compound; space group; method; remark; predicted bandgap energy [eV]
In3NpBr6; P2_1/c, #14; ML-r²SCAN+rVV10; -; 1.8
Ta6CoGe; Pm-3, #200; ML-r2SCAN meta-GGA; -; 0.0
Ta2TiOsSi2; P-4m2, #115; ML-r2SCAN meta-GGA; -; 0.0
LiVYO4; Cmcm, #63; ML-r2SCAN meta-GGA; -; 0.7
Ca4LaAg5; R-3m, #166; ML-r2SCAN meta-GGA; -; 0.0
TlAg12Ga5B6O24; C2; ML-r2SCAN meta-GGA; -; 0.7
TiWMnFe3Sr2; R3m, #160; ML-r2SCAN meta-GGA; -; 0.0
PbGe2I6; R-3; ML-r²SCAN+rVV10; -; 2.3
Ba2Ca3Sn4; P2_1/c, #14; ML-r2SCAN meta-GGA; -; 0.0
KPbTiCl6; Cc, #9; ML-r²SCAN+U+rVV10; -; 1.7
Pd7SnTe2; I4/mmm, #139; ML-r2SCAN meta-GGA; -; 0.0
Cu8NiIn7Te16; P-4; ML-r2SCAN meta-GGA; -; 0.0
Mg3Au; Pnma, #62; ML-r2SCAN meta-GGA; -; 0.0
AgPt5S8; F-43m, #216; ML-r2SCAN meta-GGA; -; 0.0
Mn3Te4; P-43m; ML-r2SCAN meta-GGA; -; 0.0
Si2Se3; P-31m; ML-r2SCAN meta-GGA; -; 1.9
YBe2B13; C2/m, #12; ML-r²SCAN+rVV10; -; 0.0
Cu3Co(PO4)4; Pm; ML-r2SCAN meta-GGA; -; 0.1
KPr3Ge4O13; P-1, #2; ML-r2SCAN meta-GGA; 4f levels left out; 4.3
Pt2As2O7; R-3m, #166; ML-r2SCAN meta-GGA; -; 0.7
KBa4Bi3O12; Im-3m, #229; ML-r2SCAN meta-GGA; -; 1.3
Y4AuAl3; Im-3m, #229; ML-r2SCAN meta-GGA; -; 0.0
WRh4Zn3; P4/mmm; ML-r2SCAN meta-GGA; -; 0.0
ZnVSiO5; P-1; ML-r²SCAN+U; -; 1.1